# Surrogate-model predictions for materials that may not exist

Calculations on R-3m RbNdS2(10-14) on F-43m ZnS(110) with ML-r²SCAN+rVV10 (remark: this method failed a lab check) yield a work of separation of 0.53 J/m².
With ML-r²SCAN with HSE06 band edges, we obtain for a vacant oxygen site (Va_O) in SnHfGe2O7 (space group C2, monoclinic) (remark: further charges may be stable) a transition level above valence band (0/-1) of 2.47 eV.
With ML-r²SCAN+rVV10 with HSE06 band edges, we obtain for C2/c Ta2O5(100) on P-3m1 MgI2(0001) a valence offset (film less substrate) of -2.04 eV.
Calculations on amorphous Si0.61Ti0.18Ge0.14La0.07O1.965 with ML-r2SCAN (remark: a learned potential made the glass) yield a static dielectric constant of 6.63.